Estimated by a model fitted to DFT

Crystal, Method, Remark, Work of separation [J/m²]
cubic LaTe(100)/cubic BaNbO3(100) stack, surrogate r2SCAN+rVV10, -, 1.17
P4/mmm CuAu(110) on Cmcm FeAl6(100), surrogate r2SCAN+rVV10, -, 2.86
cubic TbHg(110)/orthorhombic FeB(110) stack, surrogate r2SCAN+rVV10, -, 2.96
tetragonal NbRu(101)/cubic ZnS(110) stack, surrogate r2SCAN+rVV10, this method failed a lab check: work of separation, 2.16
P-6m2 MoP(10-11) on P63/mmc C(0001), surrogate r2SCAN+rVV10, -, 0.54
cubic Nb3Ge(110)/cubic YZn(100) stack, surrogate r2SCAN+rVV10, -, 3.48
Pm-3m AuZn(110) on Cmcm InBr(010), surrogate r2SCAN+rVV10, this method failed a lab check: work of separation, 0.73
Sc(0001) on an YVO4(110) substrate, surrogate r2SCAN+rVV10, this method failed a lab check: a work of adhesion's change between two substrates, 2.49
tetragonal Pd4Se(110)/CrB-type NiB(010) stack, surrogate r2SCAN+rVV10, -, 3.86
H-phase Ti2AlN(0001)/D019 Ti3Al(20-21) stack, surrogate r2SCAN+rVV10, -, 4.58
CrSi2-type TaGe2(10-10)/CaF2-type NiSi2(111) stack, surrogate r2SCAN+rVV10, -, 2.43
P63/mmc NiSb(0001) on Pm-3m TiIr3(110), surrogate r2SCAN+rVV10, -, 4.25
K(110) on an AlF3(11−20) substrate, surrogate r2SCAN+rVV10, this method failed a lab check: a work of adhesion's change between two substrates, 0.58
cubic YB6(110)/tetragonal InGaP2(100) [zincblende (110)] stack, surrogate r2SCAN+rVV10, this method failed a lab check: work of separation, 1.9
face-centered cubic Pd(100)/trigonal BaMg2As2(10-11) stack, surrogate r2SCAN+rVV10, this method failed a lab check: work of separation, 1.95
tetragonal Cr5B3(101)/cubic ZrRh3(110) stack, surrogate r2SCAN+rVV10, -, 5.38
hexagonal InN(11-20)/tetragonal Cu2ZnGeSe4(101) stack, surrogate r2SCAN+rVV10, -, 1.14
B2 NdHg(110)/tetragonal TaMoN(001) stack, surrogate r2SCAN+rVV10, -, 1.69
calcium ferrite-type SrIn2O4(100)/hexagonal WSe2(0001) stack, surrogate r2SCAN+rVV10, -, 0.43
Fm-3m PbS(100) on F-43m ScNiBi(100), surrogate r2SCAN+rVV10, -, 1.61
cubic Fe(110)/trigonal HfS2(0001) stack, surrogate r2SCAN+rVV10, this method failed a lab check: work of separation, 1.27
cubic HoTe(100)/β-ThCl4(001) stack, surrogate r2SCAN+rVV10, this method failed a lab check: work of separation, 0.59
Ce(111) on TiSi-ended Ti5Si3(0001) (Mn5Si3 structure), surrogate r2SCAN+rVV10, "this method has passed no lab check, and failed one on pairs that react", 2.72
triclinic Nb2Se9(001)/orthorhombic SrHfO3(101) stack, surrogate r2SCAN+rVV10, -, 0.46